Surrogate-model predictions

compound, method, remark, ideal work of separation [J m⁻²]
I4/mmm Sr4P2O(001) on Fm-3m LiCl(100), surrogate r2SCAN+rVV10, -, 0.46
Fm-3m Pt(111)/P63/mmc Zr2InN(0001), surrogate r2SCAN+rVV10, -, 5.97
Im-3m Cr(110)/Pnma ZrPtGe(001), surrogate r2SCAN+rVV10, -, 4.01
Pnma NiSi(001) on P63/mmc WS2(0001), surrogate r2SCAN+rVV10, this method failed a lab check: work of separation, 0.56
I41/amd WB(001)/P63mc GaN(10-10), surrogate r2SCAN+rVV10, this method failed a lab check: work of separation, 2.3
Fm-3m PtIn2(110)/I41/a HfGeO4(112), surrogate r2SCAN+rVV10, this method failed a lab check: work of separation, 1.38
Pm-3m Ni3Si(100) on P-3m1 La2O2S(0001), surrogate r2SCAN+rVV10, this method failed a lab check: work of separation, 1.64
P63/mmc Hf3Al3C5(0001) on I4/mmm Na2HgO2(001), surrogate r2SCAN+rVV10, this method failed a lab check: work of separation, 2.81
P-3m1 PtTe2(0001)/P63/mmc SrIn2P2(0001), surrogate r2SCAN+rVV10, this method failed a lab check: work of separation, 1.26
Fm-3m Rb2Te(110) on I-42d CdSnP2(110), surrogate r2SCAN+rVV10, -, 0.56
Pm-3m ScPt3(100)/Pm-3m TbMg(100), surrogate r2SCAN+rVV10, -, 4.6
P63/mmc Be(0001)/6H SiC(0001)B, surrogate r2SCAN+rVV10, this method failed a lab check: work of separation, 3.14
P6/mmm NbB2(0001) on Fd-3m LaRh2(111), surrogate r2SCAN+rVV10, -, 4.16
Fm-3m KCl(100)/Pnma CuSbS2(001), surrogate r2SCAN+rVV10, -, 0.24
Fm-3m Pd(111) on Cmcm TaB(010), surrogate r2SCAN+rVV10, -, 5.48
P4/mbm Mo3B2(100)/Cmc21 WP2(021), surrogate r2SCAN+rVV10, -, 4.15